Estimates for ideal, clean interfaces

SnWO4 (010) grown on Ta3N5 (001) by ML-estimated r2SCAN+rVV10 -> work of separation 1.19 J/m²
ZrSi2 (001) grown on Sr3As4 (010) by ML-estimated r2SCAN+rVV10 (remark: this method failed a lab check: work of separation) -> work of separation 1.19 J/m²
Cr (100) grown on InGaO3 (11-20) by ML-estimated r2SCAN+rVV10 (remark: this method failed a lab check: work of separation) -> work of separation 2.42 J/m²
Mo (110) on top of MoSi2 (110) (molybdenum disilicide structure) by ML-estimated r2SCAN+rVV10 (remark: this method has passed no lab check, and failed one on pairs that react) -> work of separation 4.73 J/m²
PtSi (100) grown on SrTl (100) by ML-estimated r2SCAN+rVV10 -> work of separation 2.39 J/m²
MoGe2 (100) grown on TbMg (100) by ML-estimated r2SCAN+rVV10 -> work of separation 3 J/m²
Ni3Se2 (10-11) grown on MoP (10-10) by ML-estimated r2SCAN+rVV10 -> work of separation 1.49 J/m²
ThTe (110) grown on La4Ti3O12 (10-14) by ML-estimated r2SCAN+rVV10 (remark: this method failed a lab check: work of separation) -> work of separation 1.6 J/m²
Ce (111) on top of ZrC (110) (rock salt structure) by ML-estimated r2SCAN+rVV10 (remark: this method has passed no lab check, and failed one on pairs that react) -> work of separation 3.72 J/m²
CuPd (110) on top of Co-terminated CoSi (111) (FeSi structure) by ML-estimated r2SCAN+rVV10 (remark: this method has passed no lab check, and failed one on pairs that react) -> work of separation 3.4 J/m²
WSi2 (110) grown on CoB (001) by ML-estimated r2SCAN+rVV10 -> work of separation 4.13 J/m²
HfSiO4 (110) grown on RbN3 (112) by ML-estimated r2SCAN+rVV10 -> work of separation 0.62 J/m²
Fm-3m Na2Te(111) on Fm-3m MgS(100) by ML-estimated r2SCAN+rVV10 -> work of separation 0.26 J/m²
P63/mmc NiSb(10-11) on P6/mmm LaGa2(10-11) by ML-estimated r2SCAN+rVV10 -> work of separation 2.19 J/m²
CaPtF6 (11-20) grown on ThSe2 (001) by ML-estimated r2SCAN+rVV10 -> work of separation 1.33 J/m²
ZrRh3 (111) grown on Pt (100) by ML-estimated r2SCAN+rVV10 -> work of separation 4.76 J/m²
Pm-3m TiTc(100) on R-3m PdCoO2(01-15) by ML-estimated r2SCAN+rVV10 -> work of separation 4.1 J/m²
Ca (001) on top of YB6 (111) (calcium hexaboride structure) by ML-estimated r2SCAN+rVV10 (remark: this method has passed no lab check, and failed one on pairs that react) -> work of separation 1.48 J/m²
Fd-3m C(100) on F-43m InP(100) by ML-estimated r2SCAN+rVV10 -> work of separation 3.17 J/m²
NbB2 (0001) grown on Ta2GaC (0001) by ML-estimated r2SCAN+rVV10 -> work of separation 6.71 J/m²
Pm-3n Nb3Sn(100) on Pnma Sb2S3(100) by ML-estimated r2SCAN+rVV10 (remark: this method failed a lab check: work of separation) -> work of separation 2.6 J/m²
W (110) on top of V2C (110) (ζ-Fe2N structure) by ML-estimated r2SCAN+rVV10 (remark: this method has passed no lab check, and failed one on pairs that react) -> work of separation 4.79 J/m²
TiAl (101) on top of Mo2C (101) (ζ-Fe2N structure) by ML-estimated r2SCAN+rVV10 (remark: this method has passed no lab check, and failed one on pairs that react) -> work of separation 4.27 J/m²
Pm-3m TmMg(100) on Pm-3m TbHg(111) by ML-estimated r2SCAN+rVV10 -> work of separation 2.25 J/m²